{"compound": "TaPd2Cu", "space_group": "I4/mmm", "system": "neutral Pd vacancy, Pd-rich", "method": "ML-r²SCAN", "formation enthalpy [eV]": 2.36}
{"compound": "Ta33 Zn7 (20-1)", "space_group": "P2₁/m, no. 11", "method": "ML-r²SCAN", "electron work function [eV]": 4.28}
{"compound": "Nb2AlC on InAlAs2(001)", "method": "ML-r²SCAN with HSE06 band edges", "remark": "this method failed a lab check", "electron Schottky barrier [eV]": 0.39}
{"compound": "a-Se₆₈As₁₈Sb₁₄", "method": "ML-r²SCAN with HSE06's shift", "remark": "a learned potential made the glass; this method failed a lab check", "estimated Tauc bandgap Eg [eV]": 1.39}
{"compound": "a-ZnO-GeO₂-WO₃ (molar ratio 45:34:21)", "method": "ML-r²SCAN+rVV10", "remark": "a learned potential made the glass", "elastic modulus [GPa]": 61}
{"compound": "orthorhombic Ru₂Si(100) on hexagonal Al₅C₃N(0001)", "method": "ML-r²SCAN+rVV10 with HSE06 band edges", "remark": "this method failed a lab check", "electron Schottky barrier [eV]": 0.83}
{"compound": "1L α-In₂Se₃ (octahedral indium down) contacted by copper(100)", "method": "ML-r²SCAN+rVV10", "unrelaxed work of separation W_sep [J/m2]": 1.58}
{"compound": "a-ZrO₂ with a crystalline HfMg metal gate, with 4.5 interfacial O atoms per nm²", "method": "ML-r²SCAN", "remark": "a learned potential made the glass; this method failed a lab check", "Φm,eff [eV]": 3.46}
{"compound": "Re(0001) on Na2O(111) (antifluorite structure)", "method": "ML-r²SCAN+rVV10 with HSE06 band edges", "electron Schottky barrier [eV]": 2.60}
{"compound": "In", "space_group": "I41/amd", "system": "dilute Zr solute", "method": "ML-r²SCAN", "heat of solution ΔH_sol from the pure element [eV]": -0.36}
{"compound": "β-Al₀.₅In₀.₅GaO₃–β-(Al₀.₁₂₅Ga₀.₈₇₅)₂O₃ heterointerface, pseudomorphic on β-Al₀.₇₅In₀.₅Ga₀.₇₅O₃(−201)", "method": "an ML model of a dielectric-dependent hybrid + SOC", "remark": "this method failed a lab check", "VBM of β-Al₀.₅In₀.₅GaO₃ relative to β-Al₀.₂₅Ga₁.₇₅O₃ [eV]": 0.30}
{"compound": "Br1 Na8 Rb1 (10-17)", "space_group": "R3m, no. 160", "method": "ML-r²SCAN+rVV10", "surface energy per unit area [J/m2]": 0.22}
{"compound": "Mn2 Te1 (010)", "space_group": "Pnnm, no. 58", "method": "ML-r²SCAN", "r²SCAN adsorption energy of F [eV]": -1.16}
{"compound": "Cs1 F18 Rb2 Sb3", "space_group": "P2₁/m, no. 11", "method": "ML-r²SCAN+rVV10", "estimated bandgap energy [eV]": 5.60}
{"compound": "amorphous As12Ga15Te73", "method": "ML-r²SCAN+rVV10", "remark": "a learned potential made the glass", "gravimetric density [g/cm³]": 5.46}
{"compound": "Bi25GaO39", "space_group": "P1", "system": "Cl on O's site, in the growth that favours it most", "method": "ML-r²SCAN with HSE06 band edges", "remark": "further charges may be stable", "energy of defect formation with the Fermi level at the gap centre [eV]": 1.01}